Ho2Si2O7 (P4_12_12) by ML-r²SCAN → bulk modulus K 163 GPa
calcium lutetium silicide (CaLuSi2) (P2_1/m) by ML-r2SCAN+rVV10 → bulk modulus K 77 GPa
Y2Ni2Al3 intermetallic (C2/m) by ML-r²SCAN → bulk modulus K 98 GPa
NbZrPd intermetallic (P4mm) by ML-r²SCAN → bulk modulus K 155 GPa
Lu2O2Te (I4/mmm) by ML-r2SCAN+rVV10 → bulk modulus K 97 GPa
ordered Na0.5Li0.5Sn (P2_1/c) by ML-r2SCAN+rVV10 → bulk modulus K 25.5 GPa
NdCuIn (P-62m) by ML-r²SCAN → bulk modulus K 74 GPa
CoP3O9 (P-1) by ML-r2SCAN+U+rVV10 → bulk modulus K 41.4 GPa
Y3MgAl8 intermetallic (R3m) by ML-r²SCAN → bulk modulus K 80 GPa
CaSc4 intermetallic (I4/mmm) by ML-r²SCAN → bulk modulus K 41.2 GPa
PO2 (Pbca) by ML-r²SCAN → bulk modulus K 41.6 GPa
TlSi2BiWO8 (P4_1) by ML-r²SCAN → bulk modulus K 70 GPa
cadmium manganese indium sulfide (CdMnIn4S8) (P-4) by ML-r2SCAN+rVV10 → bulk modulus K 37.0 GPa
gold vanadium iridium oxide (Au3VIr2O) (C2) by ML-r²SCAN → bulk modulus K 180 GPa
Y5PSe5 (C2/m) by ML-r2SCAN+rVV10 → bulk modulus K 71 GPa
copper aluminum silicide (CuAl6Si2) (P-62m) by ML-r²SCAN → bulk modulus K 96 GPa